Machine-learning estimates, not calculations

crystal	method	remark	work of separation [J/m²]
HoTe (100)/Sc₂O₂S (0001)	ML-estimated r2SCAN+rVV10	this method failed a lab check: work of separation	0.7